These calculated values have been blurred a little, so none is exact

crystal & symmetry & case & theory & remark & result \\
\hline
bixbyite scandium oxide & - & F-for-O substitution neighboring a Mg-for-Sc substitution & approximate HSE06 & a level of F_O–Mg_Sc(-2) may be missing & binding energy (($\mathrm{F_{O}}$–$\mathrm{Mg_{Sc}}$)′′ from $\mathrm{F_{O}}$′ + $\mathrm{Mg_{Sc}}$′, > 0 is attractive) -0.2 eV \\
α-Al2O3 & R-3c & Ca on Al's site next to Y on Al's site & approximate HSE06 & - & transition level ε(2+/1+) measured from the VBM 0.09 eV \\
zinc-blende CdTe & F-43m & Cl on Te's site next to Ga on Cd's site & approximate HSE06 & - & transition level ε(2+/0) measured from the VBM 1.24 eV \\
zinc selenide & - & Cl-for-Se substitution neighboring H at an interstitial site & approximate HSE06 & Cl_Se–H_i(+2) is lower with its parts further apart & transition level ε(2+/0) measured from the VBM 0.67 eV \\
monoclinic HfO2 & P21/c & In on Hf's site next to a vacancy of O & approximate HSE06 & - & binding energy (($\mathrm{In_{Hf}}$–$\mathrm{V_{O}}$)′′ from $\mathrm{In_{Hf}}$′ + $\mathrm{V_{O}}$′, > 0 is attractive) 1.46 eV \\
gallium nitride & - & P hopping between interstitial positions, +3 charge state & approximate r²SCAN & - & E$_{mig}$ within the (0 0 1) plane 0.67 eV \\
beta-gallium oxide & C2/m, monoclinic & Ca-for-Ga substitution neighboring a Fe-for-Ga substitution & approximate HSE06 & - & binding energy (neutral pair from neutral constituents, > 0 is attractive) 0.82 eV \\
α-quartz GeO2 & P3121 & N on O's site next to N on O's site & approximate HSE06 & - & binding energy (Fermi level at the conduction band minimum, > 0 is attractive) -0.7 eV \\
4H-silicon carbide & P6$_{3}$mc, hexagonal & Cr hopping between interstitial positions, +1 charge state, unpaired electrons: 1 & approximate r²SCAN & If the spin changes on the way, to 3 unpaired electrons, the barrier in r2SCAN could be as low as 3.01 eV; If the spin changes on the way, to 3 unpaired electrons, the barrier in HSE06 could be as low as 3.01 eV; If the spin changes on the way, to 5 unpaired electrons, the barrier in r2SCAN in the smaller cell could be as low as 3.12 eV & E$_{mig}$ within the (0 0 1) plane 3.17 eV \\
bixbyite yttrium oxide & Ia$\bar{3}$, cubic & Cu hopping between interstitial positions, +1 charge state & approximate HSE06 & The test that the top is a first-order saddle didn't settle & three-dimensional migration energy 0.85 eV \\
zinc-blende GaP & F-43m & Ga vacancy & approximate HSE06 & v_Ga can rearrange into a lower defect & transition level ε(1-/2-) measured from the VBM 1.02 eV \\
monoclinic zirconia & P2$_{1}$/c, monoclinic & Ti-for-Zr substitution neighboring an Y-for-Zr substitution & approximate HSE06 & - & binding energy (neutral pair from neutral constituents, > 0 is attractive) -0.21 eV \\
aluminum nitride & - & Ga-for-Al substitution neighboring a Zr-for-Al substitution & approximate HSE06 & - & binding energy (($\mathrm{Ga_{Al}}$–$\mathrm{Zr_{Al}}$)$^{•}$ from $\mathrm{Ga_{Al}}^{×}$ + $\mathrm{Zr_{Al}}^{•}$, > 0 is attractive) -0.36 eV \\
zinc telluride & - & Si hopping between interstitial positions, +2 charge state & approximate r²SCAN & - & three-dimensional migration energy 0.73 eV \\
monoclinic HZO & Pc, monoclinic & Sc-for-Hf substitution neighboring a Ti-for-Hf substitution, an ordered alloy & approximate HSE06 & the host may rearrange around Sc_Hf–Ti_Hf(+1); the host may rearrange around Sc_Hf–Ti_Hf(+2) & transition level ε(2+/1+) measured from the VBM 0.69 eV \\
zircon-type ZrSiO$_{4}$ & I4$_{1}$/amd, tetragonal & As hopping between interstitial positions, +3 charge state & approximate r²SCAN & - & migration barrier E$_{m}$ in the [0 0 1] direction 1.71 eV \\